Values estimated by a neural network for known or invented materials (not simulated directly)

With ML-r²SCAN+rVV10, we obtain for Ti3Tc2Al [P-3m1] a formation energy of -0.59 eV/atom.

Calculations on Cd2PbS4 [P-42m] with ML-r²SCAN yield a mean electron effective mass of 0.186 m_e.